crystal & symmetry & case & functional & remark & result \\
\hline
two-layer CoS slab & - & - & ML-r2SCAN+rVV10 & this method failed a lab check & work of separation 0.41 J/m^2 \\
Y2InSbO7 & Imma, orthorhombic & - & ML-DFT (r2SCAN) & - & hole effective mass m_p* 1.3 m0 \\
BaGeO2(SO4) & I4/m, tetragonal & (1 0 3) surface plane, from the bulk band edges & ML-DFT (r2SCAN) & - & ionization potential (IP) 7.6 eV \\
Hf & P6_3/mmc, hexagonal & dilute Mn dopant & ML-DFT (r2SCAN) & - & solution energy relative to the elemental solute 0.4 eV \\
Ba2La3Eu4Mn7O23 & Pmmm, orthorhombic & - & ML-hybrid DFT (HSE06) & - & predicted band gap 0.0 eV \\
AsInSe3 & R3m, rhombohedral & magnesium atom occupying an indium lattice site & ML-r2SCAN+rVV10 with HSE06 band edges & further charges may be stable & ε(0/-) − E_v 0.0 eV \\
ordered Mg0.25Hg0.25Zn0.5Te & I-4, tetragonal & - & ML-hybrid DFT (HSE06) & - & predicted band gap 1.8 eV \\
Ge/SiGe (96.875% Ge) heterojunction, (001) orientation, at the in-plane lattice constant of AlP & - & - & ML-HSE06+SOC & this method failed a lab check & CBM of Si0.03125Ge0.96875 relative to Ge 0.0 eV \\
cobalt selenide Co3Se4 & R-3m, rhombohedral & (10-11) surface plane & ML-DFT (r2SCAN) & - & work function Φ 5.3 eV \\
InAlP (75% In)/GaP heterojunction, (001) orientation, at the in-plane lattice constant of Si & - & - & ML-HSE06+SOC & this method failed a lab check & VBM of In0.75Al0.25P relative to GaP 0.1 eV \\
a-Hf-W-La-O (cation ratio Hf:W:La = 52:36:12) & - & - & ML-r2SCAN+rVV10 & a learned potential made the glass & Young's modulus 78 GPa \\
amorphous Si70B30 oxynitride with 16% N & - & - & ML-r2SCAN+rVV10 & a learned potential made the glass & density 2.2 g/cm3 \\
amorphous germanium-silicon-tellurium-selenium (10 at.% Ge, 4 at.% Si, 74 at.% Te and 12 at.% Se) & - & - & an ML model of a learned potential & - & density 5.2 g/cm3 \\
amorphous Bi57Ti23Nb20 oxide & - & - & ML-r2SCAN+rVV10 & a learned potential made the glass & Young's modulus 64 GPa \\
PbTiO3/Ba0.5Sr0.5Hf0.25Ti0.75O3 heterojunction, (001) orientation, at the in-plane lattice constant of Ba0.5Pb0.5TiO3 & - & - & an ML model of a dielectric-dependent hybrid+SOC & this method failed a lab check & CBM of Ba0.5Sr0.5Hf0.25Ti0.75O3 relative to PbTiO3 0.1 eV \\
BiRu on a-SiO2 & - & - & ML-DFT (r2SCAN) & a learned potential made the glass & rigid work of separation 0.0 J/m^2 \\